## SrZnGa [C2/m]
ML-DFT-r2SCAN results
daylight through a 10 nm film: 22.3 %

## CuIrRh₂ [P4mm]
ML-DFT-r2SCAN results
daylight through a 10 nm film: 11.0 %